Machine-learning estimates, not calculations

diamond cubic silicon (space group Fd-3m), pair made of Be on a lattice site and Zn on a lattice site by surrogate HSE06 (remark: shallow levels aren't counted) → transition level above valence band (-1/-2) 0.58 eV
cubic scandia (space group Ia-3), pair made of Sc-site Sb and interstitial N by ML-predicted HSE06 (remark: shallow levels aren't counted) → transition level above valence band (-1/-2) 4.39 eV
alpha-Al2O3 (space group R-3c), Hf on Al's site next to interstitial Ni by ML-predicted HSE06 (remark: shallow levels aren't counted) → transition level above valence band (+4/+3) 0.31 eV
m-hafnia, pair made of Hf-site Na and Hf-site Ta by ML-estimated HSE06 (remark: shallow levels aren't counted) → transition level above valence band (0/-2) 1.39 eV